ML-r2SCAN meta-GGA predicts that the ScNi/InP(001) interface has a γ_int of -1.02 J/m². ML-r2SCAN meta-GGA predicts that the ScZn₁₂/3C-SiC(110) interface has a γ_int of 2.14 J/m².